Machine-learning estimates, not calculations

estimated r²SCAN+rVV10 run on MoN(10-11)/Ni2Ge(101) interface finished: work of separation per unit area = 3.31 J m⁻²
estimated r²SCAN+rVV10 run on Ti2GaN(0001)/ZrS3(001) interface (remark: this method failed a lab check: work of separation) finished: work of separation per unit area = 4.01 J m⁻²
estimated r²SCAN+rVV10 run on ZrSiS(001)/AcOCl(001) interface (remark: this method failed a lab check: work of separation) finished: work of separation per unit area = 0.32 J m⁻²
estimated r²SCAN+rVV10 run on TiB2(10-12)/Pd(100) interface finished: work of separation per unit area = 4.73 J m⁻²
estimated r²SCAN+rVV10 run on P6/mmm ThIr5(11-21) on Cmce P(010) (remark: this method failed a lab check: work of separation) finished: work of separation per unit area = 2.67 J m⁻²
estimated r²SCAN+rVV10 run on CaAgP(10-10)/SnS2(0001) interface finished: work of separation per unit area = 0.75 J m⁻²
estimated r²SCAN+rVV10 run on Sc2S3(001)/KLuS2(10-11) interface finished: work of separation per unit area = 0.49 J m⁻²
estimated r²SCAN+rVV10 run on P63/mmc V2GaC(10-10) on Fd-3m LiZn(100) finished: work of separation per unit area = 1.72 J m⁻²